Sr6ScIr2O12 in I4/mmm / ML-r2SCAN+U / average sound speed v_avg 3.68 km s⁻¹
orthorhombic Sr16Tb8YIn7S40 in Cmc21 / ML-r2SCAN+rVV10 / average sound speed v_avg 2.75 km s⁻¹